Estimated by a model fitted to DFT

Within estimated HSE, a Se$_\text{C}$-Cr$_\text{i}$ pair in 4H-carborundum (remark: shallow levels aren't counted) is found to have a donor level (+/0) above E$_v$ of 2.61 eV.
Within estimated HSE, B on Hf's site next to Si on O's site in monoclinic HfO2 [P21/c] (remark: shallow levels aren't counted) is found to have a transition level (5+/3+) above E$_v$ of 2.04 eV.
C on O's site next to Sn on Al's site in alpha-Al2O3 [R-3c] was studied in estimated HSE (remark: shallow levels aren't counted), where its donor level (+/0) above E$_v$ equals 2.84 eV.
Within ML-HSE, a N$_\text{O}$-O$_\text{i}$ pair in monoclinic zirconium oxide [P2$_1$/c] (remark: shallow levels aren't counted) is found to have a transition level (6+/5+) above E$_v$ of 0.03 eV.